Machine-learning estimates, not calculations

- I4/mcm Ta5Si3(101) on F-43m ScNiBi(110): ML-predicted r2SCAN+rVV10 (remark: this method failed a lab check: work of separation) work of separation 2.68 J/m²
- Fm-3m CaO(100) on Cm AlGa3N4(010) [wurtzite (11-20)]: ML-predicted r2SCAN+rVV10 work of separation 0.94 J/m²
- C2/m Ta₂Te₃(201̄)/Fm3̄m Co₂MnSn(111) junction: ML-predicted r2SCAN+rVV10 work of separation 1.57 J/m²
- C2/m TaAs₂(201̄)/Amm2 BaTiO₃(010) junction: ML-predicted r2SCAN+rVV10 (remark: this method failed a lab check: work of separation) work of separation 0.98 J/m²
- Zn(0001) on MgB-ended MgB2(10−14) (aluminium diboride structure): ML-predicted r2SCAN+rVV10 (remark: this method has passed no lab check, and failed one on pairs that react) work of separation 1.71 J/m²
- P-6m2 WC(10-11) on Cmcm BaPdS2(110): ML-predicted r2SCAN+rVV10 (remark: this method failed a lab check: work of separation) work of separation 1.98 J/m²
- Fm3̄m ScB₁₂(110)/P2₁/m ZrS₃(001) junction: ML-predicted r2SCAN+rVV10 (remark: this method failed a lab check: work of separation) work of separation 1.57 J/m²
- R-3m Bi(01-15) on Pbcn W2C(010): ML-predicted r2SCAN+rVV10 work of separation 2.49 J/m²